monoclinic HgCdO₂(111̄) on top of cubic aluminum phosphide (110); ML-r2SCAN+rVV10 with HSE06 band edges; valence-band edge of HgCdO₂ above that of AlP -0.85 eV
Li₄Y₃SnBiF₂₀ (P2₁); ML-r²SCAN; ΔEf -3.56 eV per atom
In₀.₂₅Ga₀.₇₅As₀.₁₈₇₅Sb₀.₈₁₂₅/InAlAs (50% In) interface, strained to InAs (001); ML-HSE06 + spin-orbit coupling (remark: this method failed a lab check); valence-band edge of In₀.₂₅Ga₀.₇₅As₀.₁₈₇₅Sb₀.₈₁₂₅ above that of In₀.₅Al₀.₅As 0.69 eV
Si₃As (P1), arsenic-site vacancy; ML-HSE06 (remark: further charges may be stable); trap level Et − Ev (0/+) 0.31 eV